Predictions of a model fitted to DFT for possibly hypothetical materials

## Al$_{x}$Ga$_{1-x}$N (x = 0.75)–In$_{x}$Al$_{1-x}$N (x = 0.0625) heterointerface on a (0001) Al$_{0.5}$Ga$_{0.5}$N substrate
ML-HSE06 + SOC results
remark: this method failed a lab check
conduction-band edge of In$_{0.0625}$Al$_{0.9375}$N above that of Al$_{0.75}$Ga$_{0.25}$N: 0.0 eV